Machine-learning estimates, not calculations

{"compound": "tetragonal VNi₃(001)/rhombohedral RbSmS₂(112̄0) stack", "method": "surrogate r2SCAN+rVV10", "remark": "this method failed a lab check: work of separation", "interfacial work of separation [J/m²]": 1.9}
{"compound": "Al(111) coating on B-terminated Mo₂B(001) (CuAl2 structure)", "method": "surrogate r2SCAN+rVV10", "remark": "this method has passed no lab check, and failed one on pairs that react", "interfacial work of separation [J/m²]": 3.18}
{"compound": "orthorhombic CoB(110)/rhombohedral PdCoO₂(011̄5) stack", "method": "surrogate r2SCAN+rVV10", "interfacial work of separation [J/m²]": 3.3}
{"compound": "I4/mmm TiGa3(001) on Fm-3m Mg2Ge(110)", "method": "surrogate r2SCAN+rVV10", "remark": "this method failed a lab check: work of separation", "interfacial work of separation [J/m²]": 1.71}
{"compound": "tetragonal PdHg(101)/hexagonal YCu₅(0001) stack", "method": "surrogate r2SCAN+rVV10", "interfacial work of separation [J/m²]": 3}
{"compound": "tetragonal Rb₂CaH₄(001)/orthorhombic ThS₂(100) stack", "method": "surrogate r2SCAN+rVV10", "interfacial work of separation [J/m²]": 0.24}
{"compound": "cubic LaH₂(110)/AlB2-type ThNi₂(101̄0) stack", "method": "surrogate r2SCAN+rVV10", "interfacial work of separation [J/m²]": 2.87}
{"compound": "hcp Tl(101̄1)/trigonal MgI₂(0001) stack", "method": "surrogate r2SCAN+rVV10", "remark": "this method failed a lab check: work of separation", "interfacial work of separation [J/m²]": 0.26}
{"compound": "bcc Li(111)/tetragonal CuAlS₂(101) stack", "method": "surrogate r2SCAN+rVV10", "remark": "this method failed a lab check: work of separation", "interfacial work of separation [J/m²]": 1.5}
{"compound": "trigonal TiSe₂(0001)/trigonal GaPO₄(0001) stack", "method": "surrogate r2SCAN+rVV10", "remark": "this method failed a lab check: work of separation", "interfacial work of separation [J/m²]": 0.23}
{"compound": "orthorhombic BaPd(010)/cubic Fe(110) stack", "method": "surrogate r2SCAN+rVV10", "interfacial work of separation [J/m²]": 1.4}
{"compound": "rutile IrO₂(101)/orthorhombic AlO₂H(100) stack", "method": "surrogate r2SCAN+rVV10", "remark": "this method failed a lab check: work of separation", "interfacial work of separation [J/m²]": 2.6}
{"compound": "α-Ga(001)/cubic RuAl(100) stack", "method": "surrogate r2SCAN+rVV10", "interfacial work of separation [J/m²]": 5.27}
{"compound": "hexagonal Tc(101̄0)/orthorhombic Hf₃AlN(021) stack", "method": "surrogate r2SCAN+rVV10", "interfacial work of separation [J/m²]": 4.74}
{"compound": "hexagonal WN(101̄0)/orthorhombic PdSi(111) stack", "method": "surrogate r2SCAN+rVV10", "interfacial work of separation [J/m²]": 1.46}
{"compound": "Os(0001) coating on SnO(001) (litharge structure)", "method": "surrogate r2SCAN+rVV10", "remark": "this method failed a lab check: a work of adhesion's change between two substrates", "interfacial work of separation [J/m²]": 1.72}
{"compound": "tetragonal W₂B(211)/cubic CaSe(100) stack", "method": "surrogate r2SCAN+rVV10", "remark": "this method failed a lab check: work of separation", "interfacial work of separation [J/m²]": 1.37}
{"compound": "I41md NbP(103) on I4/mmm WSi2(001)", "method": "surrogate r2SCAN+rVV10", "interfacial work of separation [J/m²]": 2.58}
{"compound": "body-centered tetragonal In(101)/SiO₂(001) (I4̄2d) stack", "method": "surrogate r2SCAN+rVV10", "remark": "this method failed a lab check: work of separation", "interfacial work of separation [J/m²]": 1.26}
{"compound": "Pm-3m NdZn(100) on I4/mmm BaO2(001)", "method": "surrogate r2SCAN+rVV10", "remark": "this method failed a lab check: work of separation", "interfacial work of separation [J/m²]": 5.34}
{"compound": "Pt(111) on HfGeO4(112) (scheelite structure)", "method": "surrogate r2SCAN+rVV10", "remark": "this method failed a lab check: a work of adhesion's change between two substrates", "interfacial work of separation [J/m²]": 1.48}
{"compound": "Pm-3m Ni3Si(110) on P4/mbm Nb3B2(100)", "method": "surrogate r2SCAN+rVV10", "interfacial work of separation [J/m²]": 4.83}
{"compound": "cubic HfRu(100)/cubic CoSi₂(111) stack", "method": "surrogate r2SCAN+rVV10", "interfacial work of separation [J/m²]": 4.7}
{"compound": "Pu2C3-type Y₂C₃(100)/fcc Al(110) stack", "method": "surrogate r2SCAN+rVV10", "interfacial work of separation [J/m²]": 1.76}
{"compound": "fcc Au(100)/hexagonal Al₅C₃N(0001) stack", "method": "surrogate r2SCAN+rVV10", "remark": "this method failed a lab check: work of separation", "interfacial work of separation [J/m²]": 1.56}
{"compound": "cubic V₃Sb(111)/monoclinic V₂O₅(001) stack", "method": "surrogate r2SCAN+rVV10", "remark": "this method failed a lab check: work of separation", "interfacial work of separation [J/m²]": 4.27}
{"compound": "Ti(0001) coating on ZrO₂(101) (tetragonal zirconia structure)", "method": "surrogate r2SCAN+rVV10", "remark": "this method failed a lab check: a work of adhesion's change between two substrates", "interfacial work of separation [J/m²]": 2.89}
{"compound": "cubic TaN(100)/cubic Li₂Se(110) stack", "method": "surrogate r2SCAN+rVV10", "remark": "this method failed a lab check: work of separation", "interfacial work of separation [J/m²]": 0.93}
{"compound": "hcp Lu(101̄0)/cubic CaO(100) stack", "method": "surrogate r2SCAN+rVV10", "remark": "this method failed a lab check: work of separation", "interfacial work of separation [J/m²]": 1.47}
{"compound": "α-Ti₃AlC₂(0001)/orthorhombic perovskite NaMgF₃(010) stack", "method": "surrogate r2SCAN+rVV10", "remark": "this method failed a lab check: work of separation", "interfacial work of separation [J/m²]": 1.11}
{"compound": "hexagonal TiB₂(0001)/cubic HoTl(110) stack", "method": "surrogate r2SCAN+rVV10", "interfacial work of separation [J/m²]": 3.59}
{"compound": "tetragonal CuAu(110)/tetragonal BiOCl(001) stack", "method": "surrogate r2SCAN+rVV10", "remark": "this method failed a lab check: work of separation", "interfacial work of separation [J/m²]": 0.42}